{"formula": "CuAlCl4", "sg": "P-42c, #112", "case": "point defect Cr_Cu", "xc": "ML-r²SCAN with HSE06 band edges", "remark": "further charges may be stable", "charge-state transition level (0/+) referenced to the VBM [eV]": 1.70}
{"formula": "Ra2SiO4", "sg": "Pnma, #62", "case": "point defect Vac_Si", "xc": "ML-HSE", "remark": "further charges may be stable", "charge-state transition level (0/+) referenced to the VBM [eV]": 2.03}
{"formula": "BaNiO2", "sg": "Cmcm, #63", "case": "point defect K_Ba", "xc": "ML-DD-RSH-CAM", "remark": "further charges may be stable", "charge-state transition level (0/+) referenced to the VBM [eV]": 0.44}
{"formula": "Sn7GeO16", "sg": "Immm, #71", "case": "point defect N_O", "xc": "ML-HSE", "remark": "further charges may be stable", "charge-state transition level (0/+) referenced to the VBM [eV]": 0.31}
{"formula": "CsSm(CO3)2", "sg": "C2/c, #15", "case": "point defect Zr_Sm", "xc": "ML-r²SCAN with HSE06 band edges", "remark": "further charges may be stable; 4f levels left out", "charge-state transition level (0/+) referenced to the VBM [eV]": 4.34}
{"formula": "NiAlF7", "sg": "P21", "case": "Mn on Ni's site", "xc": "ML-r²SCAN+rVV10 with HSE06 band edges", "remark": "further charges may be stable", "charge-state transition level (0/+) referenced to the VBM [eV]": 1.66}
{"formula": "MgGeSe2", "sg": "Pna21, #33", "case": "point defect Ge_Se", "xc": "ML-HSE", "remark": "further charges may be stable", "charge-state transition level (0/+) referenced to the VBM [eV]": 0.51}
{"formula": "Mg2SnSiP4", "sg": "I-4, #82", "case": "point defect O_P", "xc": "ML-HSE", "remark": "further charges may be stable", "charge-state transition level (0/+) referenced to the VBM [eV]": 0.99}
{"formula": "NaTmSe2", "sg": "I-42d", "case": "interstitial Tm", "xc": "ML-r²SCAN with HSE06 band edges", "remark": "further charges may be stable; 4f levels left out", "charge-state transition level (0/+) referenced to the VBM [eV]": 2.90}
{"formula": "Mg2Cd2TeSe3", "sg": "Cm", "case": "F on Se's site", "xc": "ML-r²SCAN+rVV10 with HSE06 band edges", "remark": "further charges may be stable", "charge-state transition level (0/+) referenced to the VBM [eV]": 1.74}
{"formula": "RaEuHfZrO6", "sg": "F-43m, #216", "case": "point defect H_i", "xc": "ML-HSE", "remark": "further charges may be stable", "charge-state transition level (0/+) referenced to the VBM [eV]": 1.90}
{"formula": "Y2W3O12", "sg": "Pbcn, #60", "case": "point defect Cl_O", "xc": "ML-r²SCAN with HSE06 band edges", "remark": "further charges may be stable", "charge-state transition level (0/+) referenced to the VBM [eV]": 4.15}
{"formula": "Cu2MgGeO4", "sg": "C2/m, #12", "case": "point defect Vac_O", "xc": "ML-DD-RSH-CAM", "remark": "further charges may be stable", "charge-state transition level (0/+) referenced to the VBM [eV]": 1.41}
{"formula": "CaGa2Se4", "sg": "P21/m, #11", "case": "point defect Ga_Ca", "xc": "ML-DD-RSH-CAM", "remark": "further charges may be stable", "charge-state transition level (0/+) referenced to the VBM [eV]": 1.15}
{"formula": "Ga2GeO5", "sg": "Cmcm", "case": "Sn on Ga's site", "xc": "ML-HSE", "remark": "further charges may be stable", "charge-state transition level (0/+) referenced to the VBM [eV]": 4.61}
{"formula": "TiGeO4", "sg": "Cmmm", "case": "Nb on Ti's site", "xc": "ML-HSE", "remark": "further charges may be stable", "charge-state transition level (0/+) referenced to the VBM [eV]": 2.75}